ML-r²SCAN and HSE06 gives RbCrTe3S2 in P31m an ε_s of 14.7. ML-r²SCAN+U and HSE06 gives Mg4Fe3TeRuO13 in I41/amd, no. 141 an ε_s of 12.8. ML-DFT-r2SCAN gives C6H8AgBrN2 in P21/c, no. 14 an ε_s of 4.71. ML-r²SCAN and r²SCAN+rVV10 predicts that Na2TaAgSe3S in P-1, no. 2 has an ε_s of 6.9. ML-r²SCAN+U and HSE06 gives ZnSeO4 in Cmcm an ε_s of 9.6. ML-DFT-r2SCAN predicts that Y2Mo3O12 in C2/c, no. 15 has an ε_s of 12.5. ML-r²SCAN and r²SCAN+rVV10 gives Na3InS3 in C2/c, no. 15 an ε_s of 8.7. ML-DFT-r2SCAN predicts that Sr4Hf3O10 in I4/mmm, no. 139 has an ε_s of 48.9.